Surrogate-model predictions

Compound; Method; Ideal work of separation [J m⁻²]
InSbS3(001) [Pnma] covered by CaI2(0001) [P-3m1]; ML-estimated r²SCAN+rVV10; 0.16
P63/mmc Zr3Al3C5(0001) on Cmcm NbB(111); ML-estimated r²SCAN+rVV10; 3.38
P4/nmm CuMnAs(001) on Im-3m Nb(100); ML-estimated r²SCAN+rVV10; 3.63
Na2S(110) [Fm-3m] covered by RbLaO2(0001) [R-3m]; ML-estimated r²SCAN+rVV10; 0.18